{"compound": "orthorhombic Na₃Ba₂Si₇", "space_group": "Cmcm", "method": "ML-r²SCAN", "estimated band gap [eV]": 0.0}
{"compound": "Si₀.₇₁₈₇₅Ge₀.₂₁₈₇₅Sn₀.₀₆₂₅/Ge heterojunction, strained to Si₀.₁₂₅Ge₀.₈₇₅ (001)", "method": "ML-HSE06 + SOC", "remark": "this method failed a lab check", "hole barrier from the first layer into the second [eV]": -0.4}
{"compound": "monoclinic TaLiSiO₅", "space_group": "C2/c", "method": "ML-PBE0", "energy of formation [eV per atom]": -2.9}
{"compound": "I4/mmm Bi2O2Te(103) on P-4m2 HgCdTe2(100) [zincblende (110)]", "method": "ML-r2SCAN+rVV10", "remark": "this method failed a lab check", "work of separation [J/m²]": 0.5}
{"compound": "TaRu on ZnTe(110)", "method": "ML-r2SCAN with HSE06 band edges", "remark": "this method failed a lab check", "electron barrier [eV]": 0.9}
{"compound": "ZrSr on amorphous SiO2", "method": "ML-r²SCAN", "remark": "a learned potential made the glass; this method failed a lab check", "effective work function [eV]": 2.9}
{"compound": "tetragonal NdHO", "space_group": "P4/nmm", "system": "oxygen vacancy (V_O), in the growth that favours it most", "method": "ML-r2SCAN+rVV10 with HSE06 band edges", "remark": "further charges may be stable", "formation energy with Fermi level in mid gap [eV]": -1.2}
{"compound": "P42/mnm SnO2(100) on R-3m Cs2O(10-14), fit 2", "method": "ML-r2SCAN+rVV10 with HSE06 band edges", "valence offset (film less substrate) [eV]": -3.0}
{"compound": "orthorhombic BiCa₄SbTe", "space_group": "I2₁2₁2₁", "method": "ML-r²SCAN", "mean electron mass [electron masses]": 0.8}
{"compound": "amorphous (TeO₂)₀.₆₃₉(Bi₂O₃)₀.₂₁₁(Ga₂O₃)₀.₁₅", "method": "ML-r2SCAN with HSE06's shift", "remark": "a learned potential made the glass; this method failed a lab check", "estimated Tauc gap [eV]": 3.6}
{"compound": "monoclinic Mg₆SeS₅", "space_group": "C2/m", "system": "fluorine at the selenium position (F_Se), in the growth that favours it most", "method": "ML-r2SCAN with HSE06 band edges", "remark": "further charges may be stable", "formation energy with Fermi level in mid gap [eV]": 0.3}
{"compound": "rhombohedral UYBa₃S₆", "space_group": "R3̄c", "method": "ML-r2SCAN+rVV10", "remark": "without LO-TO splitting", "top optical phonon [cm⁻¹]": 299}
{"compound": "orthorhombic AlGa₂Sc₂", "space_group": "Fdd2", "method": "ML-r²SCAN", "plasma frequency [eV]": 3.2}
{"compound": "monoclinic BiScO₃", "space_group": "P2₁/c", "method": "ML-r²SCAN", "mean lattice thermal conductivity with one isotope of each element at 300 K by the Boltzmann equation in r2SCAN [W/(m K)]": 2.6}
{"compound": "hexagonal HgAg₄Ba", "space_group": "P6/mmm", "system": "(303̄1) surface plane", "method": "ML-GGA-PBEsol", "surface energy [J/m²]": 0.7}
{"compound": "orthorhombic InNb₁₁", "space_group": "Immm", "method": "ML-r²SCAN", "estimated band gap [eV]": 0.0}
{"compound": "amorphous Si₀.₆Y₀.₃Ti₀.₁O₁.₃₄₅N₀.₃₃₆", "method": "ML-r²SCAN", "remark": "a learned potential made the glass", "estimated gap with tail states [eV]": 2.6}
{"compound": "amorphous Ge41As15Se44", "method": "ML-r2SCAN with HSE06's shift", "remark": "a learned potential made the glass; this method failed a lab check", "estimated Tauc gap [eV]": 0.9}
{"compound": "amorphous Si51Mg49 oxide", "method": "ML-r²SCAN", "remark": "a learned potential made the glass", "estimated gap with tail states [eV]": 4.3}
{"compound": "KAgTeO3", "space_group": "Iba2", "method": "ML-r2SCAN+rVV10", "estimated band gap [eV]": 2.4}
{"compound": "orthorhombic Ga₃FeMo₃", "space_group": "Cmcm", "system": "(131) surface plane", "method": "ML-BEEF-vdW, on RPBE's structures", "adsorption energy of H by BEEF-vdW [eV]": -0.6}
{"compound": "chalcopyrite BeGeAs₂", "method": "ML-r²SCAN", "static permittivity": 12}
{"compound": "monoclinic Nb₃Ba₄F₂₃", "space_group": "Cc", "method": "ML-HSE", "estimated band gap [eV]": 6.3}
{"compound": "ZnSe/AlAs heterojunction, strained to In₀.₀₅Ga₀.₉₅As (001)", "method": "ML-HSE06 + SOC", "remark": "this method failed a lab check", "electron barrier from the first layer into the second [eV]": 0.2}
{"compound": "amorphous Fe₅₂Cu₁₈P₃₀ (at.%)", "method": "ML-r²SCAN", "remark": "a learned potential made the glass", "density [g/cm³]": 6.9}
{"compound": "SrCaP2", "space_group": "P-62m", "system": "N on P's site, in the growth that favours it most", "method": "ML-r2SCAN+rVV10 with HSE06 band edges", "remark": "further charges may be stable", "formation energy with Fermi level in mid gap [eV]": 2.0}
{"compound": "cubic CrWInTi", "space_group": "F4̄3m", "method": "ML-r²SCAN", "energy of formation [eV per atom]": 0.2}
{"compound": "monoclinic Tl₃NpCs₂B₈O₇", "space_group": "C2/m", "method": "ML-r²SCAN", "energy of formation [eV per atom]": -1.7}
{"compound": "hexagonal Al₁₂CaO₁₉", "space_group": "P6₃mc", "system": "(101̄0) surface plane", "method": "ML-r²SCAN", "ionization potential [eV]": 5.8}
{"compound": "Ni(001) on Li2O(110) (antifluorite structure)", "method": "ML-r2SCAN+rVV10 with HSE06 band edges", "electron barrier [eV]": 3.5}
{"compound": "CaSr3Rh8", "space_group": "R3m", "method": "ML-r²SCAN", "bulk modulus [GPa]": 122}
{"compound": "rhombohedral MoLa₃Ac₃O₁₂", "space_group": "R3̄", "system": "neutral lanthanum vacancy (V_La), La-rich", "method": "ML-r²SCAN", "defect formation energy [eV]": 12.0}